Predictions of a model fitted to DFT (not first-principles results).

Task: estimate the ML-r2SCAN meta-GGA result for a neutral palladium vacancy in cubic SrPd₃O₄ (space group Pm3̄n) (Pd-rich growth conditions).
Answer: E_f 1.7 eV

Task: estimate the ML-r2SCAN meta-GGA result for a neutral iron vacancy in cubic FeRh₃ (space group Pm3̄m) (Fe-rich growth conditions).
Answer: E_f 2.4 eV

Q: What does ML-r2SCAN meta-GGA give for a neutral barium vacancy in rhombohedral BaCu₂Ag (space group R3̄m) (Ba-rich growth conditions)?
A: The E_f is 2.3 eV.

Q: What does ML-r2SCAN+U give for a neutral O vacancy in Fe3V2O8 (space group Cmce) (O-rich)?
A: The E_f is 4.9 eV.

Task: estimate the ML-r2SCAN meta-GGA result for a neutral N vacancy in Li2Fe2Si2N (space group C2/m) (N-rich).
Answer: E_f 2.3 eV

Task: estimate the ML-r2SCAN meta-GGA result for a neutral aluminum vacancy in tetragonal Nb₂Al (space group I4/mcm) (Al-rich growth conditions).
Answer: E_f 3.3 eV

Q: What does ML-r2SCAN meta-GGA give for a neutral oxygen vacancy in orthorhombic Ca₂PO₄Cl (space group Pbcm) (O-rich growth conditions)?
A: The E_f is 5.3 eV.

Task: estimate the ML-r2SCAN meta-GGA result for a neutral ruthenium vacancy in tetragonal Ca₂RuO₄ (space group I4/mmm) (Ru-rich growth conditions).
Answer: E_f 1.8 eV

Q: What does ML-r2SCAN meta-GGA give for a neutral O vacancy in Ag2IrO3 (space group C2/m) (O-rich)?
A: The E_f is 2.4 eV.

Q: What does ML-r2SCAN meta-GGA give for a neutral sulfur vacancy in monoclinic Na₂SnS₃ (space group C2/m) (S-rich growth conditions)?
A: The E_f is 2.3 eV.

Q: What does ML-r2SCAN+rVV10 give for a neutral copper vacancy in orthorhombic Rb₂CuVTe₄ (space group Fddd) (Cu-rich growth conditions)?
A: The E_f is 1.1 eV.

Q: What does ML-r2SCAN meta-GGA give for a neutral oxygen vacancy in monoclinic VNbO₅ (space group C2/c) (O-rich growth conditions)?
A: The E_f is 3.7 eV.

Q: What does ML-r2SCAN meta-GGA give for a neutral oxygen vacancy in cubic HfZr₃O (space group Pm3̄m) (O-rich growth conditions)?
A: The E_f is 6.2 eV.

Task: estimate the ML-r2SCAN meta-GGA result for a neutral cobalt vacancy in monoclinic NiCo₄Te₁₀ (space group C2/m) (Co-rich growth conditions).
Answer: E_f 1.0 eV

Q: What does ML-r2SCAN+rVV10 give for a neutral selenium vacancy in rhombohedral Ra₂TeSe (space group R3̄m) (Se-rich growth conditions)?
A: The E_f is 5.1 eV.

Task: estimate the ML-r2SCAN+rVV10 result for a neutral selenium vacancy in tetragonal K₃Cd₂In₃Se₈ (space group P4̄) (Se-rich growth conditions).
Answer: E_f 2.2 eV